Output of a DFT surrogate for known or invented materials:

[ML-r²SCAN] a-Se-In-Hf (13 at.% In and 7 at.% Hf, balance Se) (remark: a learned potential made the glass): static relative permittivity = 14.3
[ML-r²SCAN] a-AlZrLaON (25.8 at.% Al, 9 at.% Zr, 8.2 at.% La, 33.1 at.% O and 23.9 at.% N) (remark: a learned potential made the glass): static relative permittivity = 16.9
[ML-r²SCAN] amorphous Si69Zr18Al13 oxynitride with 22% N (remark: a learned potential made the glass): static relative permittivity = 7.5
[ML-r²SCAN] amorphous niobium titanium tantalum oxide (Nb0.54Ti0.28Ta0.18O2.36) (remark: a learned potential made the glass): static relative permittivity = 24.8
[ML-r²SCAN] amorphous aluminum titanium zirconium potassium oxide (Al0.38Ti0.3Zr0.23K0.09O1.675) (remark: a learned potential made the glass): static relative permittivity = 15.9
[ML-r²SCAN] a-S-Ga-Si-Se (26 at.% Ga, 24 at.% Si and 19 at.% Se, balance S) (remark: a learned potential made the glass): static relative permittivity = 10.8
[ML-r²SCAN] amorphous indium germanium gallium oxide (In0.65Ge0.24Ga0.11O1.62) (remark: a learned potential made the glass): static relative permittivity = 13.9
[ML-r²SCAN] amorphous Sn85Al11W4 oxide (remark: a learned potential made the glass): static relative permittivity = 14.3
[ML-r²SCAN] amorphous Al58Na27Zr15 oxide (remark: a learned potential made the glass): static relative permittivity = 9.5
[ML-r²SCAN] a-Hf-Ti-Te-O (cation ratio Hf:Ti:Te = 67:25:8) (remark: a learned potential made the glass): static relative permittivity = 20.8
[ML-r²SCAN] amorphous tin boron indium gallium oxide (Sn0.36B0.28In0.23Ga0.13O1.68) (remark: a learned potential made the glass): static relative permittivity = 12.0
[ML-r²SCAN] a-NbSiZrON (25.6 at.% Nb, 4.1 at.% Si, 1.9 at.% Zr, 53.4 at.% O and 15.1 at.% N) (remark: a learned potential made the glass): static relative permittivity = 23.6
[ML-r²SCAN] amorphous hafnium barium aluminum oxide (Hf0.58Ba0.34Al0.08O1.62) (remark: a learned potential made the glass): static relative permittivity = 15.4
[ML-r²SCAN] amorphous B-doped Al2O3 (17 cation % B) (remark: a learned potential made the glass): static relative permittivity = 7.7
[ML-r²SCAN] a-Si-N-O (19 at.% N and 10 at.% O, balance Si, 2.502 g/cm3) (remark: a learned potential made the glass): static relative permittivity = 14.2
[ML-r²SCAN] amorphous Zn47Sn25Ga15Al13 oxide (remark: a learned potential made the glass): static relative permittivity = 13.0
[ML-r²SCAN] amorphous Si67Al33 oxynitride with 20% N (remark: a learned potential made the glass): static relative permittivity = 5.99
[ML-r²SCAN] a-Se-Ge-Sb (16 at.% Ge and 7 at.% Sb, balance Se) (remark: a learned potential made the glass): static relative permittivity = 9.9
[ML-r²SCAN] amorphous Mg81Fe19 oxide (remark: a learned potential made the glass): static relative permittivity = 11.0
[ML-r²SCAN] a-Si-S-Ge (38 at.% S and 22 at.% Ge, balance Si) (remark: a learned potential made the glass): static relative permittivity = 10.9
[ML-r²SCAN] amorphous Ge47Si36W17 oxide (remark: a learned potential made the glass): static relative permittivity = 5.42
[ML-r²SCAN] a-IGZO (Zn:In:Ga = 62:21:17) (remark: a learned potential made the glass): static relative permittivity = 13.2
[ML-r²SCAN] amorphous C91Ge9 oxide (remark: a learned potential made the glass): static relative permittivity = 4.80
[ML-r²SCAN] amorphous zirconium magnesium oxide (Zr0.6Mg0.4O1.6) (remark: a learned potential made the glass): static relative permittivity = 19.5